Machine-learning estimates, not calculations

Task: estimate the ML-predicted r2SCAN result for interstitial Ta [+3] in TiO2 (anatase).
Answer: hopping barrier for long-range diffusion 1.66 eV

Task: estimate the estimated r2SCAN result for interstitially diffusing N with charge -3 in fluorite CaF2.
Answer: long-range migration barrier 1.51 eV

Task: estimate the surrogate r2SCAN result for O migration by the vacancy mechanism in SiC in P63mc (4H, on C's site, paired with a vacancy of C, charge -2).
Answer: migration barrier 3.9 eV

Task: estimate the ML-estimated r2SCAN result for Zr on Si moving with a neighbouring V_Si in TiSi2 (C54).
Answer: migration barrier 1.51 eV

Q: What does ML-predicted r2SCAN give for S atom at an interstitial site, q = +2 in rhombohedral LaAlO3?
A: The activation energy for migration is 1.66 eV.

Q: What does ML-predicted r2SCAN give for interstitial H diffusion in Pt in Fm-3m (fcc)?
A: The kinetic barrier to long-range diffusion is 0.54 eV.

Q: What does ML-predicted r2SCAN give for the +1 state of diffusing Zr interstitials in ZnS (zinc-blende)?
A: The migration barrier is 1.24 eV.

Q: What does estimated HSE06 give for interstitial arsenic diffusion in YF3 in Pnma (orthorhombic, charge +3)?
A: The hopping barrier for long-range diffusion is 1.73 eV.

Q: What does estimated r2SCAN give for Hf in interstitial configuration, q = +1 in β-Si3N4?
A: The energy barrier for diffusion (excluding formation) is 1.01 eV.

Q: What does ML-r2SCAN give for interstitial Mo atoms, q = +6 in α-Al2O3?
A: The diffusion barrier is 4.9 eV.

Q: What does ML-predicted r2SCAN give for interstitial tungsten diffusion in SnO in P4/nmm (tetragonal, charge +1)?
A: The energy barrier for diffusion (excluding formation) is 1.13 eV.

Q: What does ML-r2SCAN give for interstitially diffusing Si with charge 0 in zinc-blende GaP?
A: The diffusion barrier is 0.77 eV.

Task: estimate the estimated HSE06 result for N_i in charge state -1 in YOF in R-3m (rhombohedral).
Answer: activation energy for migration 1.63 eV

Task: estimate the ML-predicted HSE06 result for the +3 state of N atom at an interstitial site in rock-salt MgO.
Answer: energy barrier for diffusion (excluding formation) 1.37 eV

Q: What does ML-predicted r2SCAN give for the interstitial W atom in the +3 charge state in rhombohedral LiTaO3?
A: The kinetic barrier to long-range diffusion is 2.8 eV.

Q: What does ML-predicted HSE06 give for C interstitial, q = -2 in silicon?
A: The migration barrier is 0.74 eV.

Q: What does ML-predicted r2SCAN give for interstitial P in the +1 charge state in Hf0.5Zr0.5O2 in hafnia's polar orthorhombic form, with Hf and Zr in alternate (001) planes?
A: The migration barrier is 1.04 eV.

Task: estimate the surrogate r2SCAN result for the interstitial He atom in the 0 charge state in Ga2O3 (β-phase).
Answer: kinetic barrier to long-range diffusion 0.55 eV

Task: estimate the surrogate r2SCAN result for Fe in interstitial configuration [+1] in ZnTe in F-43m (zinc-blende).
Answer: migration energy 0.41 eV

Task: estimate the ML-estimated HSE06 result for C(B) diffusing via V(B) carrying total charge 0 in BAs (zinc-blende).
Answer: rate-limiting migration barrier 3.92 eV

Task: estimate the ML-HSE06 result for Ni(i) with charge +2 in C (diamond-cubic).
Answer: migration barrier 1.05 eV

Task: estimate the ML-estimated r2SCAN result for interstitial C carrying total charge +2 in GeO2 in P3121 (α-quartz).
Answer: migration barrier 1.33 eV

Task: estimate the ML-predicted r2SCAN result for La on interstitial sites with charge +3 in WS2 in P63/mmc (bulk 2H).
Answer: migration barrier 1.51 eV

Q: What does ML-estimated HSE06 give for bromine migration by the interstitial mechanism in BeO in P63mc (wurtzite, charge -1)?
A: The diffusion barrier is 1.85 eV.

Task: estimate the ML-r2SCAN result for Ti interstitial [+1] in rutile SnO2.
Answer: migration barrier 0.97 eV

Task: estimate the estimated HSE06 result for Ag_int in charge state +2 in Sc2O3 in Ia-3 (bixbyite).
Answer: migration energy 1.52 eV

Q: What does surrogate r2SCAN give for the C interstitial with charge +2 in ZrO2 in P21/c (monoclinic)?
A: The activation energy for migration is 1.41 eV.

Task: estimate the estimated r2SCAN result for the 0 state of the Zr_Zn-V_Zn pair in ZnO (wurtzite).
Answer: hopping barrier for long-range diffusion 1.44 eV

Task: estimate the surrogate HSE06 result for W on In moving with a neighbouring V_In with charge -2 in InP (zinc-blende).
Answer: migration barrier 2.2 eV

Task: estimate the ML-predicted HSE06 result for mobile interstitial Ge [+4] in bixbyite In2O3.
Answer: migration barrier 1.55 eV

Task: estimate the surrogate HSE06 result for the interstitial Pt atom, q = +1 in wurtzite AlN.
Answer: activation energy for migration 1.2 eV

Task: estimate the ML-estimated HSE06 result for vacancy-mediated Lu diffusion in ZnSe in F-43m (zinc-blende, on Zn's site, paired with a vacancy of Zn, charge -1).
Answer: migration barrier 1.66 eV